Output of a DFT surrogate for real and hypothetical materials.

ML-r²SCAN run on (01-12)-oriented trigonal Ca2In2O7 surface [P3121, trigonal] finished: E_vac − E_VBM = 5.08 eV
ML-r2SCAN with hybrid band edges run on a-Y0.8Si0.2O1.6/InAlAs2 interface (remark: a learned potential made the glass; this method failed a lab check) finished: conduction band offset (barrier for electrons) = 2.02 eV
ML-r²SCAN run on hexagonal LaMgIn [P-62m, hexagonal], In and Mg on each other's sites, charge: 0 finished: total energy change on exchanging the positions of two nearby atoms = 0.77 eV
ML-r²SCAN run on HfRhMg2 [I4/mmm] finished: G-modulus = 42.1 GPa